Machine-learning estimates, not calculations

When Mo replacing a Hf atom paired with an extra, interstitial F atom in monoclinic HfO2 is calculated with surrogate HSE06, the binding energy of the 0 complex is 0.37 eV.
We ran ML-estimated HSE06 on P occupying one N site paired with Sc at a site normally held by Al at nearest-neighbour distance in wurtzite AlN in P63mc and found that its energy released by the reaction P_N(+3) + Sc_Al(0) → P_N–Sc_Al(+3) is 0.61 eV.